Machine-learning estimates, not calculations

1. Pm-3m TbZn(111) on Fm-3m Ag(100): surrogate r2SCAN+rVV10 work of interfacial separation 2.26 J m⁻²
2. film of Pd(111) on C40-structured VSi2(11−21): surrogate r2SCAN+rVV10 (remark: this method has passed no lab check, and failed one on pairs that react) work of separation (WoS) 4.37 J m⁻²
3. Co2MnSi(111) deposited on NbPd3(001): surrogate r2SCAN+rVV10 work of interfacial separation 4.65 J m⁻²
4. I41/amd Mo2N(100) on Fm-3m Na2Te(111): surrogate r2SCAN+rVV10 (remark: this method failed a lab check: work of separation) work of interfacial separation 0.6 J m⁻²
5. CaAg(010) deposited on TiAl3(112): surrogate r2SCAN+rVV10 work of interfacial separation 1.55 J m⁻²
6. MnPt(001) deposited on In(110): surrogate r2SCAN+rVV10 work of interfacial separation 2.62 J m⁻²
7. TiIr3(111) deposited on Pd3Sn(111): surrogate r2SCAN+rVV10 work of interfacial separation 4.2 J m⁻²
8. TaNi2(001) deposited on NiSb(10-10): surrogate r2SCAN+rVV10 work of interfacial separation 2.87 J m⁻²
9. KF(100) deposited on CdF2(110): surrogate r2SCAN+rVV10 work of interfacial separation 0.85 J m⁻²
10. monoclinic MoO2(100) deposited on Bi3Se4(0001): surrogate r2SCAN+rVV10 work of interfacial separation 0.71 J m⁻²
11. film of Ga(010) on scheelite-structured LiYF4(112): surrogate r2SCAN+rVV10 (remark: this method failed a lab check: a work of adhesion's change between two substrates) work of separation (WoS) 0.3 J m⁻²
12. P63/mmc Pt2B(0001) on P63/mmc ZrNi3(10-10): surrogate r2SCAN+rVV10 work of interfacial separation 4.45 J m⁻²
13. ZrAl3(001) deposited on CdTe(100): surrogate r2SCAN+rVV10 (remark: this method failed a lab check: work of separation) work of interfacial separation 1.19 J m⁻²
14. R-3m B6As(10-11) on I41/a SrZnF4(112): surrogate r2SCAN+rVV10 work of interfacial separation 2.21 J m⁻²
15. Re(0001) on Si-ended W5Si3(110) (W5Si3 structure): surrogate r2SCAN+rVV10 (remark: this method has passed no lab check, and failed one on pairs that react) work of separation (WoS) 4.28 J m⁻²
16. Al(110) deposited on TaAs2(20-1): surrogate r2SCAN+rVV10 work of interfacial separation 1.73 J m⁻²